Estimated by a model fitted to DFT

cubic V3Ge (110) on a tetragonal Si3Ge (112) [diamond structure (110)] substrate
functional: ML-r2SCAN+rVV10
remark: this method failed a lab check: work of separation
work of separation (WoS): 4.3 J/m2